Rough figures, taken from calculations and perturbed at random

compound  symmetry  system  theory  result
4H-silicon carbide  -  B atom occupying a Si lattice site next to a vanadium atom occupying a Si lattice site  approximate HSE06  binding energy of the complex (energy released on pairing) for B$_\text{Si}^{-}$ + vanadium$_\text{Si}^{0}$ ⇌ (B$_\text{Si}$-vanadium$_\text{Si}$)$^{-}$ -0.12 eV
beta-Ga2O3  C2/m  Be on Ga's site next to F on O's site  approximate HSE06  binding energy for E_F pinned at the conduction band's bottom 0.93 eV